ML-r²SCAN + SOC gives TiUK₂O₆ in Fm3̄m a linear-in-k valence-band spin-splitting parameter of 0.000 eV Å. ML-r²SCAN predicts that AgIn(CO3)2 in R-3 has a vib. free energy (50 K) of 99 meV per atom. ML-r²SCAN predicts that Cd₂Ca in P6/mmm has a maximum Drude plasma frequency of 6.6 eV. ML-r²SCAN+rVV10 predicts that C₄H₈BrN₃O in P2₁/c has a splitting of the top two valence bands of 0.00 eV. ML-r²SCAN shifted to the HSE06 gap + SOC gives IrNb3(AsO4)6 in P1 a RI (long-wavelength limit) of 1.9. ML-r²SCAN gives AlFe₆V in P4/mmm a minimum unscreened plasma energy over polarizations of 3.6 eV. ML-r²SCAN predicts that Pd2MnGe in I4/mmm has an Im ε_inter at ħω = 1.25 eV of 21. ML-r²SCAN gives AgInSn3 in Ama2 a lightness in the CIE L*a*b* color space of 89. ML-r²SCAN+U predicts that NiAlRhF₆ in P312 (300 K) has a constant-volume heat capacity of 2.9 MJ/(m³ K). ML-r²SCAN predicts that RhRuY₂ in P4/mmm has a Young's modulus of 130 GPa. ML-r²SCAN+rVV10 gives C₂₈H₂₂Cl₂N₄O₈Se₂ in P1̄ a ΔEf with SOC of -0.2 eV atom⁻¹. ML-r²SCAN predicts that MgB2O4 in R-3 has an elastic tensor component C11 of 335 GPa. ML-r²SCAN predicts that Sr2YCoO5 in P21/c has a site magnetic moment (max.) of 2.7 μ_B. ML-r²SCAN predicts that InTbSiO₅ in P2₁2₁2₁ has an electron density-of-states effective mass of 0.4 m0. ML-r²SCAN+U predicts that MnMgF₄ in P2₁/c has a predicted direct-gap volume deformation potential aV of -0.2 eV. ML-r²SCAN+rVV10 gives Rb2Sn2BiAl in P3m1 a hole DOS mass mdh of 1.1 m0. ML-r²SCAN gives Pd₈Cu₄La₃Sr in C2/m an ε2 at 633 nm of 17. ML-r²SCAN+rVV10 gives a film of orthorhombic VB(010) on monoclinic TiO(201̄) a contact potential difference V_CPD of 1.3 eV. ML-r²SCAN gives Ag₅CoFe₃InCa in R3 a reflectivity at 550 nm of 58 %. ML-r²SCAN+rVV10 shifted to the HSE06 gap gives C13O11Br2N2Bi in P21/m a RI (long-wavelength limit) of 2.1. ML-r²SCAN gives SnK₄Ba in F4̄3m an Im ε_inter at ħω = 1.25 eV of 13. ML-r²SCAN+U gives CuCa₂V₂O₈ in P1̄ a splitting between the top valence band and the next same-spin band of 0.48 eV. ML-r²SCAN gives ZrAuS₂ in Pmm2 a lightness in the CIE L*a*b* color space of 64. ML-r²SCAN predicts that Ga₂TmRbO₅ in R3̄m has an electron density-of-states effective mass of 0.4 m0.